Surrogate-model predictions

Compound, Method, Remark, Work of separation [J/m²]
orthorhombic SiS₂(010)/chalcopyrite MgGeP₂(001), ML-predicted r²SCAN+rVV10, -, 0.6
Hf(0001) deposited on spinel-type MgAl₂O₄(001), ML-predicted r²SCAN+rVV10, this method failed a lab check: a work of adhesion's change between two substrates, 1.3